Estimates, from a fitted model

Columns: ML-estimated band gap [eV]; ML-estimated Debye temperature [K]; ML-estimated static dielectric constant; ML-estimated highest phonon frequency [cm⁻¹]; ML-estimated formation enthalpy [eV per atom]
K5TbNi2S6 1.4, 234, 9.1, 415, -1.32
CaMn2P1.6Bi0.4 0.61, 305, 17.4, 333, -0.80
Bi0.08Sb1.92Te3 0.23, 164, 203, 162, -0.13
EuCeAgS3 1.9, 242, 15.4, 274, -1.89
LuO3 4.1, 358, 11.1, 983, -2.45
Mg2N2O7 4.6, 454, 5.5, 1529, -1.34
ZnBiSbSe 0.37, 177, 21.9, 201, -0.31
Cs6Ho21Se34F 1.8, 194, 13.3, 230, -2.08